Surrogate-model predictions

{"formula": "rhombohedral perovskite lanthanum aluminium oxide", "case": "Sn_Al–Si_La complex", "xc": "ML-predicted hybrid DFT (HSE06)", "binding energy Eb (energy released on pairing) for Si_La⁻ + Sn_Al⁰ + e⁻ -> (Si_La–Sn_Al)²⁻ [eV]": 0.98}
{"formula": "α-quartz silicon(IV) oxide", "sg": "P3₂21, No. 154", "case": "Naᵢ–Cd_Si complex", "xc": "ML-estimated hybrid DFT (HSE06)", "binding energy Eb (energy released on pairing) for neutral defects [eV]": 7.3}
{"formula": "2H-aluminium nitride", "case": "Crᵢ–Zr_Al complex", "xc": "estimated hybrid DFT (HSE06)", "binding energy Eb (energy released on pairing) for Zr_Al⁻ + Crᵢ⁰ -> (Zr_Al–Crᵢ)⁻ [eV]": 1.5}
{"formula": "4H-SiC", "sg": "P63mc", "case": "P on Si's site next to interstitial Be", "xc": "ML-predicted hybrid DFT (HSE06)", "binding energy Eb (energy released on pairing) for p-type limit, EF = Ev [eV]": -1.1}
{"formula": "zinc-blende ZnSe", "sg": "F-43m", "case": "Te on Se's site next to interstitial H", "xc": "estimated hybrid DFT (HSE06)", "binding energy Eb (energy released on pairing) for neutral defects [eV]": 0.08}
{"formula": "zirconium(IV) silicate", "sg": "I4₁/amd, No. 141", "case": "Li_Zr–Ga_O complex", "xc": "estimated hybrid DFT (HSE06)", "binding energy Eb (energy released on pairing) for Ga_O³⁺ + Li_Zr³⁻ -> (Ga_O–Li_Zr)⁰ [eV]": 4.49}
{"formula": "zircon-type hafnium(IV) silicate", "case": "Fe_Hf–B_Hf complex", "xc": "surrogate hybrid DFT (HSE06)", "binding energy Eb (energy released on pairing) for p-type limit, EF = Ev [eV]": -0.21}
{"formula": "hafnium(IV) oxide", "sg": "Pca2₁, No. 29", "case": "Liᵢ–Liᵢ complex", "xc": "estimated hybrid DFT (HSE06)", "binding energy Eb (energy released on pairing) for n-type limit, EF = Ec [eV]": 0.31}
{"formula": "C", "sg": "Fd-3m", "case": "N on C's site next to interstitial N", "xc": "ML-predicted hybrid DFT (HSE06)", "binding energy Eb (energy released on pairing) for p-type limit, EF = Ev [eV]": 0.46}
{"formula": "CuAu-I ordered GaInAs₂", "case": "Sr_In–Nb_Ga complex, chemically ordered alloy", "xc": "estimated hybrid DFT (HSE06)", "binding energy Eb (energy released on pairing) for neutral defects [eV]": 0.61}
{"formula": "CaF2", "sg": "Fm-3m", "case": "Li on Ca's site next to W on Ca's site", "xc": "estimated hybrid DFT (HSE06)", "binding energy Eb (energy released on pairing) for EF = Ev + Eg/2 [eV]": 0.98}
{"formula": "indium gallium zinc oxide", "sg": "P2/m, No. 10", "case": "Sb_Zn–Al_Zn complex, chemically ordered alloy", "xc": "ML-predicted hybrid DFT (HSE06)", "binding energy Eb (energy released on pairing) for Al_Zn⁺ + Sb_Zn⁺ -> (Al_Zn–Sb_Zn)²⁺ [eV]": -0.26}
{"formula": "monoclinic gallium sesquioxide", "case": "Kᵢ–Crᵢ complex", "xc": "estimated hybrid DFT (HSE06)", "binding energy Eb (energy released on pairing) for neutral defects [eV]": 0.24}
{"formula": "wurtzite gallium mononitride", "case": "Cᵢ–Ge_Ga complex", "xc": "ML-predicted hybrid DFT (HSE06)", "binding energy Eb (energy released on pairing) for Ge_Ga⁺ + Cᵢ⁰ -> (Ge_Ga–Cᵢ)⁺ [eV]": 0.15}
{"formula": "alpha-aluminum(III) oxide", "case": "Va_Al–Li_Al complex", "xc": "ML-hybrid DFT (HSE06)", "binding energy Eb (energy released on pairing) for neutral defects [eV]": 1.45}
{"formula": "zinc-blende gallium monoarsenide", "case": "Se_As–K_Ga complex", "xc": "ML-predicted hybrid DFT (HSE06)", "binding energy Eb (energy released on pairing) for neutral defects [eV]": 1.8}
{"formula": "monoclinic ZrO2", "sg": "P21/c", "case": "Cl on O's site next to interstitial K", "xc": "ML-predicted hybrid DFT (HSE06)", "binding energy Eb (energy released on pairing) for neutral defects [eV]": 0.56}
{"formula": "boron nitride", "sg": "F-43m, No. 216", "case": "W_B–S_N complex", "xc": "ML-predicted hybrid DFT (HSE06)", "binding energy Eb (energy released on pairing) for p-type limit, EF = Ev [eV]": -2.38}
{"formula": "zinc-blende SiGe", "case": "Hᵢ–Cuᵢ complex, chemically ordered alloy", "xc": "ML-hybrid DFT (HSE06)", "binding energy Eb (energy released on pairing) for Cuᵢ⁺ + Hᵢ⁻ -> (Cuᵢ–Hᵢ)⁰ [eV]": 0.9}
{"formula": "diamond-cubic Ge", "sg": "Fd-3m", "case": "C on Ge's site next to Ti on Ge's site", "xc": "surrogate hybrid DFT (HSE06)", "binding energy Eb (energy released on pairing) for C_Ge⁰ + Ti_Ge⁰ -> (C_Ge–Ti_Ge)⁰ [eV]": 0.35}
{"formula": "cassiterite (tin(IV) oxide)", "case": "Fᵢ–Ta_Sn complex", "xc": "surrogate hybrid DFT (HSE06)", "binding energy Eb (energy released on pairing) for Ta_Sn⁺ + Fᵢ⁻ -> (Ta_Sn–Fᵢ)⁰ [eV]": 0.77}
{"formula": "zinc monoxide", "case": "defect pair of the zinc vacancy and boron replacing zinc", "xc": "surrogate hybrid DFT (HSE06)", "binding energy Eb (energy released on pairing) for p-type limit, EF = Ev [eV]": 0.41}
{"formula": "zinc-blende aluminium arsenide", "case": "Mnᵢ–Te_As complex", "xc": "surrogate hybrid DFT (HSE06)", "binding energy Eb (energy released on pairing) for Te_As⁺ + Mnᵢ⁺ -> (Te_As–Mnᵢ)²⁺ [eV]": -0.29}
{"formula": "zinc-blende gallium(III) antimonide", "sg": "F-43m, No. 216", "case": "Fᵢ–Br_Sb complex", "xc": "surrogate hybrid DFT (HSE06)", "binding energy Eb (energy released on pairing) for Br_Sb²⁺ + Fᵢ⁻ -> (Br_Sb–Fᵢ)⁺ [eV]": 0.87}
{"formula": "zinc-blende boron monoarsenide", "case": "Mg_B–As_B complex", "xc": "ML-hybrid DFT (HSE06)", "binding energy Eb (energy released on pairing) for n-type limit, EF = Ec [eV]": 0.09}
{"formula": "red copper oxide", "sg": "Pn-3m, No. 224", "case": "vanadium interstitial defect paired with a substitutional Mn impurity at the Cu site", "xc": "ML-estimated hybrid DFT (HSE06)", "binding energy Eb (energy released on pairing) for Mn_Cu⁰ + vanadiumᵢ⁰ -> (Mn_Cu–vanadiumᵢ)⁰ [eV]": 0.89}
{"formula": "cubic Sc2O3", "sg": "Ia-3", "case": "Be on Sc's site next to In on Sc's site", "xc": "ML-estimated hybrid DFT (HSE06)", "binding energy Eb (energy released on pairing) for Be_Sc⁻ + In_Sc⁰ -> (Be_Sc–In_Sc)⁻ [eV]": 0.16}
{"formula": "β-Si3N4", "sg": "P63/m", "case": "Ga on Si's site next to Ti on Si's site", "xc": "surrogate hybrid DFT (HSE06)", "binding energy Eb (energy released on pairing) for n-type limit, EF = Ec [eV]": -1.03}
{"formula": "zinc-blende indium monophosphide", "case": "Niᵢ–Mnᵢ complex", "xc": "ML-hybrid DFT (HSE06)", "binding energy Eb (energy released on pairing) for neutral defects [eV]": 0.34}
{"formula": "HfZrO4", "sg": "Pc", "case": "Ca on Zr's site next to interstitial O, an ordered alloy", "xc": "ML-hybrid DFT (HSE06)", "binding energy Eb (energy released on pairing) for neutral defects [eV]": 1.4}
{"formula": "sinoite (disilicon dinitride oxide)", "case": "P_O–Cl_N complex", "xc": "estimated hybrid DFT (HSE06)", "binding energy Eb (energy released on pairing) for neutral defects [eV]": 1.85}
{"formula": "bixbyite diindium trioxide", "case": "Na_In–Ge_In complex", "xc": "ML-predicted hybrid DFT (HSE06)", "binding energy Eb (energy released on pairing) for EF = Ev + Eg/2 [eV]": 1}